KLaMo2O8 (C2/m) by ML-DFT-r2SCAN => ionic permittivity 7.4
SnSrGeO5 (C2/c, #15) by ML-DFT-r2SCAN => ionic permittivity 8.2
Zn2AlYbBa3O3F10 (P63/m, #176) by ML-DFT-r2SCAN => ionic permittivity 9.4
Y2GeWO8 (I-4, #82) by ML-DFT-r2SCAN => ionic permittivity 12.3
MoTa12S33 (C2, #5) by ML-DFT-r2SCAN => ionic permittivity 4.7
Mo2ZnO7 (P1, #1) by ML-DFT-r2SCAN => ionic permittivity 7.8
NbCa3NaO6 (R-3c, #167) by ML-DFT-r2SCAN => ionic permittivity 16.9
Ag4SeO4Te (P213, #198) by ML-DFT-r2SCAN => ionic permittivity 5.3
CrLu4Y3O11 (P1, #1) by ML-r2SCAN+U and HSE06 => ionic permittivity 10.6
BiSb3Se6 (Cm, #8) by ML-r2SCAN and r2SCAN+rVV10 => ionic permittivity 80
HgBe7Po4Te2O2 (P213, #198) by ML-r2SCAN+rVV10 and PBEsol+U => ionic permittivity 3.75
Bi2LaO4I (P4/mmm, #123) by ML-r2SCAN and HSE06 => ionic permittivity 26.5
V9MoF30 (P21/c) by ML-r2SCAN and r2SCAN+rVV10 => ionic permittivity 3.65
MnAg2SiS4 (Pmn21, #31) by ML-r2SCAN and PBEsol+U => ionic permittivity 2.60
AuNbCa2F8 (I4/mcm, #140) by ML-r2SCAN and HSE06 => ionic permittivity 5.9
Al2Mn2O7 (P1, #1) by ML-r2SCAN+U and HSE06 => ionic permittivity 7.7
Pt3Ni2S8 (C2/m, #12) by ML-r2SCAN+U and HSE06 => ionic permittivity 1.26
NaSiLaO4 (I-4, #82) by ML-DFT-r2SCAN => ionic permittivity 9.4
Sn2SeS (P21/m) by ML-r2SCAN and r2SCAN+rVV10 => ionic permittivity 15.6
Ba2SrO6 (C2/m, #12) by ML-DFT-r2SCAN => ionic permittivity 12.8
Ba2HOBr (P3m1, #156) by ML-r2SCAN and r2SCAN+rVV10 => ionic permittivity 5.5
In2ZnSiN4 (I-42m, #121) by ML-DFT-r2SCAN => ionic permittivity 5.2
Sn3Ni2O8 (C2/m, #12) by ML-r2SCAN+U and HSE06 => ionic permittivity 5.4
CuAlGeY4 (I-4, #82) by ML-DFT-r2SCAN => ionic permittivity 9.4
Tl2O (Fm-3m, #225) by ML-r2SCAN and r2SCAN+rVV10 => ionic permittivity 16.2
Mn2CaO8 (P-3, #147) by ML-r2SCAN+U+rVV10 and HSE06 => ionic permittivity 2.87
Sn2Ni6O13 (C2/m) by ML-r2SCAN+U and HSE06 => ionic permittivity 4.9
Sn7Sr12As13P3 (P42/nmc, #137) by ML-r2SCAN and r2SCAN+rVV10 => ionic permittivity 7.7
AlCuSiTe4 (I-4, #82) by ML-r2SCAN and r2SCAN+rVV10 => ionic permittivity 1.54
Ba7GeFe6F34 (P1, #1) by ML-r2SCAN+U and HSE06 => ionic permittivity 9.0
NaTm(MoO4)2 (P21/m) by ML-DFT-r2SCAN => ionic permittivity 6.4